Machine-learning estimates for known or invented materials (not simulated directly):

When the (101) surface of La8AgIn2 in Immm is calculated with ML-r²SCAN, the electron work function is 2.89 eV. We ran ML-HSE on orthorhombic Ti4GaSbO12 in Fdd2, #43 (remark: without LO-TO splitting) and found that its highest phonon wavenumber at q = 0 (without LO–TO splitting) is 861 cm⁻¹. We ran ML-r2SCAN+rVV10 on cubic Zn3Mg12TlSe16 in I-43m, #217 and found that its isotopically pure average lattice thermal conductivity at room temperature (r2SCAN, BTE) is 4.4 W/(m K). We ran ML-RPBE on a (001)-oriented surface of monoclinic InAu2Mg3Ca2 in Cm, #8 and found that its Ead of Cl using RPBE is -2.21 eV. When the interface of In0.0625Al0.75Ga0.1875N with AlN on Al0.5625Ga0.4375N(0001) is calculated with ML-HSE06 + SOC (remark: this method failed a lab check), the valence band lineup (first layer measured from the second layer) is 0.17 eV. When tetragonal SnNbTe in P4/nmm, #129 is calculated with ML-r²SCAN, the elastic shear modulus is 25.7 GPa. When monoclinic RhNiTe4 in P2/m, #10 is calculated with ML-r²SCAN, the room-temperature resistivity is 31.0 μΩ cm. We ran ML-r2SCAN+rVV10 on a (101)-oriented surface of tetragonal Ni2MgTeAs4 in I-42m, #121 and found that its specific surface energy is 0.67 J/m2.